Learned estimates of DFT results (not calculations).

| Formula | Space group | Theory | Density of states at the Fermi level [per eV per atom] |
|---|---|---|---|
| Mn₂MoC₂ | #63 | ML-r²SCAN | 0.418 |
| GaY₂Ge₃ | #62 | ML-r²SCAN | 0.344 |
| AsIr₃Pd₄ | #139 | ML-r²SCAN | 0.92 |
| Sn₄CuMn | #123 | ML-r²SCAN | 0.416 |